Surrogate-model predictions

| Crystal | Space group | Case | Functional | Result |
|---|---|---|---|---|
| wurtzite GaN | P6₃mc | N–P defect pair (Nᵢ–P_Ga) | ML-predicted HSE06 | binding energy (positive if they attract) (P_Ga(+2) + N_i(-1) → P_Ga–N_i(+1)) 2.54 eV |
| bixbyite In₂O₃ | Ia3̄ | Cu–W defect pair (Cuᵢ–W_In) | ML-predicted HSE06 | binding energy (positive if they attract) (between neutral defects) -0.13 eV |
| α-quartz GeO₂ | P3₁21 | vacancy–Ti defect pair (v_Ge–Ti_Ge) | surrogate HSE06 | binding energy (positive if they attract) (Ti_Ge(0) + v_Ge(-2) → Ti_Ge–v_Ge(-2)) 1.08 eV |
| corundum (Al₂O₃) | - | Li–Fe defect pair (Li_Al–Fe_Al) | surrogate HSE06 | binding energy (positive if they attract) (between neutral defects) 1.25 eV |
| w-AlN | - | Co–Zn defect pair (Coᵢ–Zn_Al) | ML-estimated HSE06 | binding energy (positive if they attract) (Zn_Al(0) + Co_i(+2) → Zn_Al–Co_i(+2)) 1.42 eV |
| diamond-cubic Ge | Fd3̄m | Ni–Be defect pair (Niᵢ–Beᵢ) | ML-predicted HSE06 | binding energy (positive if they attract) (Be_i(+1) + Ni_i(0) → Be_i–Ni_i(+1)) 0.26 eV |
| ordered Hf₀.₅Zr₀.₅O₂ | Pc | Na–Al defect pair (Naᵢ–Al_Zr), ordered alloy | ML-estimated HSE06 | binding energy (positive if they attract) (Al_Zr(-1) + Na_i(+1) → Al_Zr–Na_i(0)) 0.85 eV |
| β-Ga₂O₃ | C2/m | W–Hf defect pair (W_Ga–Hf_Ga) | estimated HSE06 | binding energy (positive if they attract) (Fermi level at the host's own trapped hole's level) -2.22 eV |